Estimates, from a fitted model

# ML-estimated lattice parameter c [angstroms]; ML-estimated coefficient of thermal conductivity [W/(m K)]
PbCo(CO3)2 (space group R32), 15.95, 2.00
Fe2S3O9 (space group No. 176), 8.49, 2.89
HoSb2 (space group P6/mmm), 6.52, 11.5
Ga4Nb2Lu (space group No. 139), 5.70, 19.3
Ca6Eu(ClF6)2 (space group P-6), 6.36, 2.04
Ho4Ca3O9 (space group No. 146), 21.28, 2.56
Cu0.18HfSe1.96S0.04 (space group P-3m1), 11.83, 1.34
YRh3Si2 (space group P6/mmm), 3.968, 30.3
NdMoAsO (space group P4/nmm), 9.27, 3.76
RhLaSr3O6 (space group No. 167), 12.19, 1.48
FeLaNO (space group No. 129), 8.76, 5.1
Ce16Te3Al10 (space group No. 189), 6.90, 1.22
SnNbTi2 (space group No. 139), 8.39, 13.2
TbSi6Ag6 (space group No. 191), 8.78, 19.8
LaAg0.2Au0.8Sb2 (space group No. 129), 11.77, 15.0
CeCoGa3 (space group I4mm), 9.35, 6.5
In0.76Nd0.24BO3 (space group No. 167), 10.62, 4.39
Mn2Ni2OSe2F2 (space group No. 139), 18.47, 3.11
Pt4In2Cs (space group No. 140), 9.06, 10.4
EuAg4In7.6Mg0.4 (space group No. 139), 8.63, 18.7
SnTiHfC (space group No. 194), 14.84, 27.5
Mn2Pr2S2O3 (space group No. 139), 16.93, 2.36
Cu2Zn0.71Cd0.29GeSe4 (space group I-4), 11.31, 2.37
ZnCdC4Se4As4 (space group No. 82), 8.55, 1.88